## Zr3Al2Cd3O12 (space group Ia-3d)
ML-r2SCAN results
total (electronic + ionic) dielectric constant: 19.2

## Zn3La2Ca2O8 (space group I4/mmm)
ML-r²SCAN+U results
enthalpy of formation: -2.69 eV atom⁻¹

## Nd2Ru3Ge5 (space group Ibam)
ML-HSE06 results
remark: 4f levels left out
estimated VBM–CBM gap: 0.00 eV

## PbIr3 (space group P63/mmc), (10-11) surface
ML-RPBE results
RPBE adsorption energy of O: 0.81 eV

## BiLaCs2Te4 (space group P2/m)
ML-r²SCAN+rVV10 results
hole eff. mass: 0.98 mₑ

## Cu2ZnBe2Te3S (space group I4/mcm)
ML-r²SCAN+rVV10 results
hole eff. mass: 0.42 mₑ

## ruthenium(0001)/wurtzite-structured zinc oxide (11−20) interface
ML-r²SCAN+rVV10 with HSE06 band edges results
n-type Schottky barrier: 0.18 eV

## Li2Ti2CrFeSn2O12 (space group P-1), Cr vacancy
ML-r²SCAN with HSE06 band edges results
remark: further charges may be stable
(0/-1) charge transition level above the VBM: 1.44 eV